Rh3GeO (C2/m) by ML-r²SCAN → optical dielectric constant (real part, 633 nm) 0.0